Surrogate-model predictions

film of hexagonal Mg(0001) on AlB2-type YbSi₂(101̄1) by ML-estimated r2SCAN+rVV10 -> work of separation 1.27 J/m²
film of tetragonal AgAlSe₂(101) on rhombohedral CuRhO₂(011̄2) by ML-estimated r2SCAN+rVV10 -> work of separation 1.7 J/m²
film of cubic ZnFe₂O₄(110) on monoclinic BaBiO₃(101̄) by ML-estimated r2SCAN+rVV10 -> work of separation 1.65 J/m²
film of cubic Lu₂Ti₂O₇(110) on cubic Rb₂PtCl₆(110) by ML-estimated r2SCAN+rVV10 -> work of separation 0.49 J/m²
Rh(111)–La-terminated X1 oxyorthosilicate-type La₂SiO₅(010) interface by ML-estimated r2SCAN+rVV10 (remark: this method failed a lab check: a work of adhesion's change between two substrates) -> work of separation 1.2 J/m²
film of fcc Co(111) on monoclinic B₄C(010) by ML-estimated r2SCAN+rVV10 (remark: this method failed a lab check: work of separation) -> work of separation 3.97 J/m²
film of tetragonal MnAl(001) on α-Ti₃SiC₂(0001) by ML-estimated r2SCAN+rVV10 -> work of separation 4.45 J/m²
film of tetragonal TiAl₃(101) on trigonal Ag₂F(101̄0) by ML-estimated r2SCAN+rVV10 -> work of separation 2.99 J/m²
Cmcm Pd3S(001) on Ia-3 Y2O3(110) by ML-estimated r2SCAN+rVV10 (remark: this method failed a lab check: work of separation) -> work of separation 1.5 J/m²
film of cubic Ir(111) on L12 NbIr₃(110) by ML-estimated r2SCAN+rVV10 -> work of separation 5 J/m²
film of CaCu5-type YCo₅(0001) on orthorhombic Si₂CN₄(100) by ML-estimated r2SCAN+rVV10 (remark: this method failed a lab check: work of separation) -> work of separation 1.89 J/m²
film of rhombohedral Pt₃Te₄(0001) on cubic AuZn(111) by ML-estimated r2SCAN+rVV10 -> work of separation 1 J/m²
film of tetragonal Ca₄Sb₂O(001) on cubic Ca₃SnO(100) by ML-estimated r2SCAN+rVV10 -> work of separation 0.9 J/m²
film of hexagonal YCu₅(0001) on fcc Cu(100) by ML-estimated r2SCAN+rVV10 -> work of separation 3.46 J/m²
film of tetragonal TiAl(101) on hexagonal WSe₂(0001) by ML-estimated r2SCAN+rVV10 (remark: this method failed a lab check: work of separation) -> work of separation 0.84 J/m²
P42/mnm MgF2(110) on Fm-3m LiH(100) by ML-estimated r2SCAN+rVV10 -> work of separation 0.66 J/m²
Fd-3m Ti2C(111) on Fd-3m HfMo2(111) by ML-estimated r2SCAN+rVV10 -> work of separation 5.69 J/m²
film of fcc Rh(111) on orthorhombic Pt₃Ge₂(100) by ML-estimated r2SCAN+rVV10 -> work of separation 3.55 J/m²
Pm-3m YPt3(100) on Pnnm PtGe2(101) by ML-estimated r2SCAN+rVV10 -> work of separation 3.25 J/m²
film of bcc Nb(100) on cubic La(110) by ML-estimated r2SCAN+rVV10 -> work of separation 2.68 J/m²
Ir(001)–calcium hexaboride-type LaB₆(111) interface by ML-estimated r2SCAN+rVV10 (remark: this method has passed no lab check, and failed one on pairs that react) -> work of separation 3.62 J/m²
film of orthorhombic SiSe₂(110) on monoclinic Al₂O₃(100) by ML-estimated r2SCAN+rVV10 -> work of separation 0.23 J/m²
Co(0001)–Si-terminated caesium chloride-type RuSi(111) interface by ML-estimated r2SCAN+rVV10 (remark: this method has passed no lab check, and failed one on pairs that react) -> work of separation 3.77 J/m²
film of tetragonal NbAs(001) on hexagonal Cr₂AlC(0001) by ML-estimated r2SCAN+rVV10 -> work of separation 5.06 J/m²
Fm-3m CoSi2(111) on Pm-3m ThRh3(111) by ML-estimated r2SCAN+rVV10 -> work of separation 3.73 J/m²
film of L12 ThRh₃(100) on tetragonal ZnGa₂Te₄(100) by ML-estimated r2SCAN+rVV10 (remark: this method failed a lab check: work of separation) -> work of separation 2.75 J/m²
film of cubic Si(111) on half-Heusler LiZnN(110) by ML-estimated r2SCAN+rVV10 -> work of separation 2.23 J/m²
film of AlB2-type YSi₂(101̄0) on rock-salt NiO(100) by ML-estimated r2SCAN+rVV10 (remark: this method failed a lab check: work of separation) -> work of separation 1.14 J/m²
Ce(001)–rock salt-type NaCl(110) interface by ML-estimated r2SCAN+rVV10 (remark: this method failed a lab check: a work of adhesion's change between two substrates) -> work of separation 0.64 J/m²
Fm-3m Ag(100) on P63/mcm Sc5Ge3(10-10) by ML-estimated r2SCAN+rVV10 -> work of separation 2.3 J/m²
Pb(001)–rhombohedral oxyfluoride-type YOF(0001) interface by ML-estimated r2SCAN+rVV10 (remark: this method failed a lab check: a work of adhesion's change between two substrates) -> work of separation 0.32 J/m²
film of hexagonal Tc(101̄0) on monoclinic BiSe₂(101̄) by ML-estimated r2SCAN+rVV10 (remark: this method failed a lab check: work of separation) -> work of separation 2.97 J/m²